Estimates, from a fitted model

compound | ML-estimated Debye temperature [K]
NbC0.8915N0.0775, 718
Pt₀.₉₇S₁.₈Se₀.₂, 247
Nd0.06La0.94K0.4Te2, 166
Sm4Co2In0.4865Mg0.4865Ge4, 290
P-62m Fe1.91Rh0.09P, 482
Fm3̄m Pb₀.₈Sn₀.₂Se₀.₆Te₀.₄, 178
I4̄2d MgGeAs₂, 296
Cr1.98Sc0.06Se3, 283
R3̄c Lu₂Se₃, 216
SrLi2Pd9, 269
FeOLuS2, 278
Ta₅NiSe₃S₈, 246
WAgSn, 239
P63/mmc TiAlAg, 358
Hf₃Al, 276
Zr₀.₆₃Hf₀.₃₇Fe₂, 406
Gd1.92Tb0.08ScNbO7, 467
Ba0.44Sr0.56Sn3, 186
P6₃/mmc Co₃Pt, 357
Mn₃Si₂Se₆, 200
TaNiSi, 412
ZrP₁.₃₈S₀.₆₂, 453
HoRh₂P₂, 352
ZrOsPt₂, 354
HfPt₂In₄, 232
Ho3FeSi2, 305
Ta3Al, 240
GdNi₄Au, 312
ZnGa₂Os₀.₀₅Ru₀.₉₅, 339
P₀.₉₂Si₀.₀₈, 346
Ir2Bi, 200
NbFePO₀.₉₁F₀.₀₉, 444